We used a machine-learned model to estimate what the named method would give for every value below; these are not calculations or measurements. Some random noise has been added.

System: the Nb interstitial in the interfacial region of amorphous Zn0.7Zr0.3O1.3/Si(001) (remark: an idealized interface; a learned potential made the glass); functional: surrogate r²SCAN; segregation energy (best interface site versus semiconductor bulk, negative values favour pile-up): -1.22 eV.
For the Ir(001)/Na2O(111) stack with 0.20 ML of N between the layers (remark: not checked against measurements), the separation energy per unit area (after relaxation, impurity kept on the side that minimizes the energy) expected from surrogate r²SCAN is 0.40 J/m^2.
We consider a Br-on-Si substitution neighboring a W-on-Ge substitution in zinc-blende Si0.5Ge0.5 (an ordered alloy), for which the surrogate HSE06 binding energy for neutral defects (isolated defects minus complex) is 1.9 eV.
In the surrogate HSE06 description of the W vacancy in WSe2 monolayer after capturing an added Al atom on top of the layer (remark: all defects neutral), the binding energy is 4.1 eV.
If surrogate HSE06 is used for a N–Li defect pair (N_Ge–Li_i) in germanium (Ge), the resulting binding energy of the complex (positive = bound) for neutral defects is 1.1 eV.
Turning to Zn on a host lattice site at the interface between amorphous Al0.6Ti0.4O1.7 and Si(001) (remark: an idealized interface; a learned potential made the glass), the surrogate r²SCAN segregation energy (negative when the best interface site is more stable than a site inside the semiconductor) amounts to 0.0 eV.
Note that the surrogate r²SCAN interfacial segregation energy (energy at the preferred interface site, taking the semiconductor interior as zero) for Ta at an interstitial site at the YSi (CrB type)/SiGe(001) interface (remark: an idealized interface) is about -2.4 eV.
For N on Ge's site next to interstitial Cr in zinc-blende SiGe (F-43m, an ordered alloy), surrogate HSE06 gives the association energy (neutral defects, isolated defects minus complex) as 2.35 eV.
The predicted E_bind for neutral pair from neutral constituents (energy cost of separating the pair) for the Mnᵢ-Ni_{Zn} complex in ZnO, using surrogate HSE06, is 2.6 eV.
System: the defect in Si made by adding an extra Sc atom between lattice sites to a monovacancy with one N substituted in its first shell; functional: surrogate HSE06; capture energy (drop in energy on adding one neutral interstitial to the neutral cluster): 4.1 eV.
For the amorphous SiO1.22N0.52/Si(001) interface with H at an interstitial site (remark: an idealized interface; a learned potential made the glass), the surrogate r²SCAN segregation energy per dopant atom is -1.5 eV.
Within the surrogate r²SCAN approximation, the dopant segregation energy (positive if the dopant prefers the semiconductor interior to every interface site) for the Nb interstitial at the boundary between Si(001) and a film of La2Ni3 (remark: an idealized interface) takes the value -1.71 eV.
Going by surrogate HSE06, the binding energy (positive if they attract) (between neutral defects) for Mo(i)–Br(S) in 2H-tungsten disulfide should be 0.5 eV.
The binding energy Eb (energy cost of separating the pair) for neutral pair from neutral constituents that surrogate HSE06 assigns to the C-Si pair (C(Be)–Si(Be)) in bromellite (beryllium monoxide) is about 0.2 eV.
The surrogate r2SCAN+rVV10 value of the interfacial work of separation for Sb(0001) on Ta-terminated Ta2N(0001) with 5.5 S atoms per square nanometre trapped beneath the film (remark: this method has passed no lab check, and failed one on pairs that react) is 0.9 J/m^2.
Applied to the Ag_i defect located at the Ge(001)/PtIn2 (relaxed from COD 9009697) boundary (remark: an idealized interface), surrogate r²SCAN gives the energy of segregation (dopant at the optimal interface site minus dopant in the semiconductor) as -2.1 eV.
In surrogate r2SCAN+rVV10, the impurity-modified work of separation associated with an overlayer of Ga(010) on Ta-terminated tungsten carbide-structured TaN(10-11) with O at a dose of 6.7e14 cm^-2 at the buried interface (remark: this method has passed no lab check, and failed one on pairs that react) is 1.06 J/m^2.
The predicted pair binding energy for neutral pair from neutral constituents (energy cost of separating the pair) for Zn replacing Si neighboring the Mo interstitial in ZrSiO₄ (I4₁/amd, no. 141), using surrogate HSE06, is about 6.83 eV.
